Machine-learning estimates, not calculations

4H-silicon carbide, pair made of a substitutional Sn impurity at the Si site and a substitutional Sn impurity at the C site; ML-predicted HSE06 (remark: shallow levels aren't counted); (+/2+) defect level above the top of the valence band: 0.34 eV